Formula & Symmetry & Theory & Plasma frequency [eV] \\
\hline
tetragonal Sc$_{8}$Cu$_{2}$SnGe$_{3}$Te$_{5}$ & I$\bar{4}$m2, no. 119 & ML-r2SCAN+rVV10 & 1.5 \\
Ba3Pb2O3 & I4/mmm & ML-r2SCAN+rVV10 & 2.8 \\
La4AuGa & P21/m & ML-r2SCAN meta-GGA & 2.2 \\
hexagonal Ti$_{9}$V$_{3}$Fe$_{2}$Pt$_{2}$ & P$\bar{6}$2m, no. 189 & ML-r2SCAN meta-GGA & 1.9 \\